Surrogate-model predictions

monoclinic HfO2 (P21/c), In on Hf's site next to P on O's site by ML-estimated hybrid DFT (HSE06) → binding energy E_b for n-type limit, E_F = E_c (> 0 is attractive) 0.23 eV
GaN, As-for-N substitution complexed with a Hf-for-Ga substitution by ML-estimated hybrid DFT (HSE06) → binding energy E_b for As_N[+1] + Hf_Ga[+1] -> (As_N–Hf_Ga)[+2] (> 0 is attractive) -0.53 eV